Estimates for ideal, clean interfaces

compound; theory; remark; result
SnS2(0001) [P-3m1]/B6As(0001) [R-3m] junction; ML-estimated r²SCAN+rVV10; -; work of separation per unit area 1.88 J m-2
InGaO3(10-12) [P6_3/mmc]/P(010) [Cmce] junction; ML-estimated r²SCAN+rVV10; -; work of separation per unit area 0.61 J m-2
NbGe2(10-10) [P6_222]/NbIr(101) [P4/mmm] junction; ML-estimated r²SCAN+rVV10; -; work of separation per unit area 3.55 J m-2
Ti(10-11) [P6_3/mmc]/ScS(100) [Fm-3m] junction; ML-estimated r²SCAN+rVV10; -; work of separation per unit area 2.12 J m-2
P63/mmc NiAs(10-11) on P63/mmc Mg(0001); ML-estimated r²SCAN+rVV10; -; work of separation per unit area 1.98 J m-2
Ti3AlC(111) [Pm-3m]/PtIn2(111) [Fm-3m] junction; ML-estimated r²SCAN+rVV10; -; work of separation per unit area 2.53 J m-2
interface between AgMg(110) and ruthenium diboride-type OsB2(210); ML-estimated r²SCAN+rVV10; this method has passed no lab check, and failed one on pairs that react; interface separation energy 2.44 J m-2
MnPt(001) [P4/mmm]/PaIr3(110) [Pm-3m] junction; ML-estimated r²SCAN+rVV10; -; work of separation per unit area 4.98 J m-2